compound & symmetry & case & theory & remark & result \\
\hline
trigonal copper(I) perrhenate & P3$_1$21 & - & ML-r2SCAN+U and HSE06 & - & high-frequency relative permittivity 3.29 \\
cubic AlH$_2$ & Fm$\bar{3}$m & - & ML-DFT-PBEsol & - & predicted bandgap 0.00 eV \\
Ba4ZrIr2O12 & R-3m & - & ML-DFT-r2SCAN & - & shear modulus of elasticity 59 GPa \\
Zn2TeSe & P-4m2 & Cl on Te's site & an ML model of the study of a defect (r2SCAN+rVV10, against HSE06's band edges, with one trapped carrier's self-interaction removed) & further charges may be stable & defect formation energy at mid-gap under the most favorable growth conditions 0.44 eV \\
tetragonal Mo$_4$Sr$_{11}$O$_{24}$ & I4$_1$/a & - & ML-DFT-r2SCAN & - & electron band mass 6.5 m₀ \\
orthorhombic MgCs$_2$Br$_3$Cl & Immm & - & ML-r2SCAN+rVV10 & - & predicted bandgap 4.73 eV \\
amorphous Ti64La21In15 oxide & - & - & ML-r2SCAN+rVV10 & a learned potential made the glass & mass density 4.98 g/cm^3 \\
Pm-3m Sc3InN(110) on Pm-3m SrTiO3(110) & - & - & ML-r2SCAN+rVV10 & this method failed a lab check & work of separation per unit area 2.08 J/m2 \\
orthorhombic Al$_5$P$_3$Se$_3$ & Pmm2 & Se–Al antisite pair, charge: 0 & ML-r2SCAN+rVV10 & - & close anti-site pair energy 4.82 eV \\
PtCoO$_2$(0001)/Nb$_2$O$_5$(001) interface & - & - & ML-r2SCAN+rVV10 with HSE06 band edges & this method failed a lab check & Φ$_{Bn}$ 0.93 eV \\
orthorhombic ordered K$_2$SiAg$_2$Se$_{0.5}$S$_{3.5}$ & Fddd & - & ML-DFT-HSE06 & - & high-frequency relative permittivity 4.32 \\
Ti-terminated CaTiO$_3$(010) (orthorhombic perovskite type) with a Pt(111) overlayer & - & - & ML-r2SCAN+rVV10 with HSE06 band edges & - & Φ$_{Bn}$ 1.11 eV \\
Zn4Si & I4/m & - & ML-DFT-r2SCAN & - & room-temperature resistivity 6.6 μΩ cm \\
AgMg2InTe4 & I-42m & (112) surface & ML-DFT-r2SCAN & - & ionization potential 5.54 eV \\
Ge4SSe3 & Pna21 & (110) surface & ML-r2SCAN+rVV10 & - & ionization potential 5.07 eV \\
rhombohedral ZnNiCo$_3$Fe$_2$Si & R3m & - & ML-DFT-r2SCAN & - & formation energy -0.25 eV per atom \\
SrGa6 & P4/nbm & (201) surface & ML-BEEF-vdW, on RPBE's structures & - & H adsorption energy (BEEF-vdW) -0.06 eV \\
amorphous Mg$_{0.92}$La$_{0.04}$Ti$_{0.04}$O$_x$ & - & - & ML-r2SCAN+rVV10 & a learned potential made the glass & mass density 3.19 g/cm^3 \\
cubic ordered LaIn$_{0.5}$Ga$_{0.5}$ & Fm$\bar{3}$m & - & ML-DFT-r2SCAN & - & formation energy -0.60 eV per atom \\
Mo3Os on GaN(0001) & - & - & ML-DFT-r2SCAN & - & interfacial energy 1.92 J/m2 \\
hexagonal zinc(II) sulfide & P6$_3$mc & V$_{\mathrm{Zn}}$ migration, ion charge: 2, path: the easiest & ML-HSE06 on a learned potential's paths & - & E$_m$ 1.21 eV \\
Mg3Sn4HgSe12 & Pbcm & - & ML-DFT-HSE06 & - & predicted bandgap 1.14 eV \\
Ho2CdSiSeS3 & Cm & neutral Cd vacancy, Cd-rich & ML-DFT-r2SCAN & - & formation energy 0.46 eV \\
amorphous Se$_{0.37}$Sn$_{0.33}$Nb$_{0.3}$ & - & - & ML-r2SCAN+rVV10 & a learned potential made the glass & mass density 6.16 g/cm^3 \\